Estimated by a model fitted to DFT

corundum (Al2O3), Sb_Al-Ti_Al complex by ML-predicted HSE06 (remark: shallow levels aren't counted) → transition level for -1/-2 relative to the VBM 7.18 eV
diamond cubic Si in Fd-3m, C on Si's site next to interstitial vanadium (V, which isn't a vacancy) by ML-estimated HSE06 (remark: shallow levels aren't counted) → double donor level (+1/+2) above Ev 0.32 eV
diamond-cubic Ge, Ag on Ge's site next to S on Ge's site by ML-predicted HSE06 (remark: shallow levels aren't counted) → position of the +1/0 level above the VBM 0.15 eV
zinc-blende GaAs in F-43m, Cd on Ga's site next to Sr on Ga's site by surrogate HSE06 (remark: shallow levels aren't counted) → thermodynamic -1/-2 level above the valence band 0.48 eV
quartz-type GeO2, Mg in place of one Ge atom beside a F atom occupying an O site by ML-HSE06 (remark: shallow levels aren't counted) → (0/-1) level measured from the valence band maximum 2.17 eV
fluorite CaF2, Li_Ca-Ni_i pair by surrogate HSE06 (remark: shallow levels aren't counted) → -1/-2 level relative to the VBM 9.38 eV
wurtzite AlN, nearest-neighbour configuration of the Mn_i defect and the Ga-on-Al substitution by ML-estimated HSE06 (remark: shallow levels aren't counted) → ε(0/-1) − E_V 5.42 eV
m-HfO₂, interstitial vanadium neighboring an In-on-Hf substitution by ML-predicted HSE (remark: shallow levels aren't counted) → charge-state transition level (−/2−) referenced to the VBM 5.06 eV